compound & symmetry & case & theory & remark & result \\
\hline
glaserite-type Rb3LuV2O8(01-11) surface & - & from the bulk band edges & ML-DFT-HSE06 & - & ionization energy 6.3 eV \\
KAlSSe & #83 & - & ML-r²SCAN+rVV10 & - & estimated VBM–CBM gap 3.4 eV \\
KBiP2S7 & #8 & F dopant on a S site & ML-DD-RSH-CAM & further charges may be stable & (+1/0) level relative to the valence band maximum 2.4 eV \\
a-Si0.31Al0.31Y0.27Ta0.11O1.765 & - & - & ML-DFT-HSE06 & a learned potential made the glass & estimated gap with tail states 5.4 eV \\
monolayer MoS2 on Ga(010) & - & - & ML-r²SCAN+rVV10 & - & unrelaxed work of separation W_sep 0.5 J/m^2 \\
Al2SnS & #122 & - & ML-r²SCAN, quasi-harmonic to first order & - & mean linear thermal expansion coefficient at 300 K from r2SCAN 8 ppm/°C \\
Se8AlAs7 & #216 & neutral Al vacancy defect, in the aluminum-rich limit & ML-DFT-r2SCAN & - & defect formation enthalpy ΔHf 3.3 eV \\
Cu2MgSiSe4 & Pmn21 & Se vacancy & ML-DD-RSH-CAM & further charges may be stable & (0/-1) level relative to the valence band maximum 2.1 eV \\
Sr2AlNbO6 & #25 & - & ML-r²SCANh & without LO-TO splitting & top zone-centre optical mode 857 1/cm \\
amorphous Zr47Si37Nb16 oxynitride with 35% N & - & - & ML-r²SCAN+rVV10 & a learned potential made the glass & mass per unit volume 4.6 g/cm^3 \\
Y8Mg4Se7SN4F4 & P-1 & - & ML-DFT-HSE06 & - & estimated VBM–CBM gap 3.0 eV \\
CdO2 & P42/mnm & O migration by the vacancy mechanism, charge: -2, path: the easiest & ML-r²SCAN+U on a learned potential's paths & - & migration energy ΔEm 1.1 eV \\
Tl3La in contact with a-HfSiO4 & - & - & ML-DFT-r2SCAN & a learned potential made the glass & unrelaxed work of separation 1.2 J/m^2 \\
Na4MoP4PdO14 & #15 & - & ML-DFT-r2SCAN & - & E_form -2.2 eV atom⁻¹ \\
Fe5Ta(PO4)6 & #1 & - & ML-DFT-HSE06 & - & estimated VBM–CBM gap 1.5 eV \\
Fe62Hf32W6 metallic glass & - & - & ML-DFT-r2SCAN & a learned potential made the glass & per-atom formation energy 0.1 eV atom⁻¹ \\
AgNbO3/Ag0.5K0.5TaO3 interface, coherently strained to (001)-oriented GdScO3 & - & - & an ML model of a dielectric-dependent hybrid + spin-orbit coupling & this method failed a lab check & band offset VBM(AgNbO3) − VBM(K0.5Ag0.5TaO3) 0.6 eV \\
BeBa3S4 & P-43m & Be on Ba's site, in the growth that favours it most & ML-r²SCAN+rVV10 with HSE06 band edges & further charges may be stable & energy of defect formation with the Fermi level at the gap centre 1.5 eV \\
BaFe2Si2(105) surface & #139 & - & ML-RPBE & - & RPBE ΔE_ads(*N) -0.6 eV \\
Sr3Zn2Rh5O20 & #119 & - & ML-DFT-r2SCAN & - & bulk modulus K 105 GPa \\
Ga0.6875In0.3125As/Al0.25In0.75P interface, coherently strained to (110)-oriented InP & - & - & ML-HSE06 + spin-orbit coupling & this method failed a lab check & band offset CBM(In0.75Al0.25P) − CBM(In0.3125Ga0.6875As) 0.6 eV \\
RuAl(110) on Si3N4(0001) (β-silicon nitride structure) & - & - & ML-r²SCAN+rVV10 with HSE06 band edges & - & ΦBn 3.9 eV \\
a-Hf0.52Mg0.48O1.52 & - & - & ML-r²SCAN+rVV10 & a learned potential made the glass & per-atom formation energy -3.4 eV atom⁻¹ \\
Sr2TiO4 (001) (I4/mmm)/AlP (100) (F-43m) interface & - & - & ML-r²SCAN+rVV10 & this method failed a lab check & ideal work of separation (W_sep) 1.6 J/m^2 \\